ML-r2SCAN gives Mg6Au5Ge [Cmmm] an interband ε2 (0.5 eV) of 119.